Estimates for ideal, clean interfaces

Q: What does ML-r2SCAN+rVV10 give for P63/mmc Ru(10-11) on Pm-3m TaIr3(111)?
A: The work per unit area to separate the interface into two free surfaces is 5.89 J/m2.

Q: What does ML-r2SCAN+rVV10 give for Cu(110) on a Nb2C(201) substrate?
A: The work per unit area to separate the interface into two free surfaces is 3.67 J/m2.

Q: What does ML-r2SCAN+rVV10 give for TiSi2(010) (Fddd) on a CuGaS2(101) substrate (remark: this method failed a lab check: work of separation)?
A: The work per unit area to separate the interface into two free surfaces is 1.44 J/m2.

Q: What does ML-r2SCAN+rVV10 give for NdTe(100) on a NdAlO3(10-14) substrate (remark: this method failed a lab check: work of separation)?
A: The work per unit area to separate the interface into two free surfaces is 1.08 J/m2.

Task: estimate the ML-r2SCAN+rVV10 result for I4/mcm Zr2Ni(110) on R-3m RbYS2(10-14) (remark: this method failed a lab check: work of separation).
Answer: work per unit area to separate the interface into two free surfaces 1.32 J/m2

Task: estimate the ML-r2SCAN+rVV10 result for ErSb(100) on a Ti2C(100) substrate.
Answer: work per unit area to separate the interface into two free surfaces 2.25 J/m2

Task: estimate the ML-r2SCAN+rVV10 result for BaAg5(0001) on a LaPb3(100) substrate.
Answer: work per unit area to separate the interface into two free surfaces 1.42 J/m2

Task: estimate the ML-r2SCAN+rVV10 result for RuAl(110) on a MgB2(10-11) substrate.
Answer: work per unit area to separate the interface into two free surfaces 3.74 J/m2

Q: What does ML-r2SCAN+rVV10 give for Pnma Ba3GeO(010) on Pbca ZnAs(100)?
A: The work per unit area to separate the interface into two free surfaces is 1.21 J/m2.

Q: What does ML-r2SCAN+rVV10 give for YGe(001) on a SrF2(110) substrate (remark: this method failed a lab check: work of separation)?
A: The work per unit area to separate the interface into two free surfaces is 0.96 J/m2.

Task: estimate the ML-r2SCAN+rVV10 result for Mo3Al2C(100) on a VB2(10-12) substrate.
Answer: work per unit area to separate the interface into two free surfaces 4.95 J/m2

Q: What does ML-r2SCAN+rVV10 give for P4/mmm TaRu(101) on Pnma GeS(100) (remark: this method failed a lab check: work of separation)?
A: The work per unit area to separate the interface into two free surfaces is 2.17 J/m2.

Q: What does ML-r2SCAN+rVV10 give for I41/amd Sn(100) on F-43m ZnTe(100) (remark: this method failed a lab check: work of separation)?
A: The work per unit area to separate the interface into two free surfaces is 0.57 J/m2.

Task: estimate the ML-r2SCAN+rVV10 result for Be(10-10) on a SnO2(110) substrate (remark: this method failed a lab check: work of separation).
Answer: work per unit area to separate the interface into two free surfaces 2.05 J/m2

Task: estimate the ML-r2SCAN+rVV10 result for ZrC(100) on a CoPt(001) substrate.
Answer: work per unit area to separate the interface into two free surfaces 3.23 J/m2

Task: estimate the ML-r2SCAN+rVV10 result for Ho(10-10) on a LaOCl(001) substrate (remark: this method failed a lab check: work of separation).
Answer: work per unit area to separate the interface into two free surfaces 0.57 J/m2